# Values estimated by a neural network for possibly hypothetical materials

We ran ML-r2SCAN on Sn3ZnO6 (space group No. 36) and found that its formation energy is -1.6 eV per atom.